Surrogate-model predictions (not simulated directly):

| Compound | Theory | Remark | Mass per unit volume [g cm⁻³] |
|---|---|---|---|
| a-(Na<sub>2</sub>O)<sub>0.519</sub>(Ta<sub>2</sub>O<sub>5</sub>)<sub>0.333</sub>(SnO<sub>2</sub>)<sub>0.148</sub> | ML-r2SCAN+rVV10 | a learned potential made the glass | 5.49 |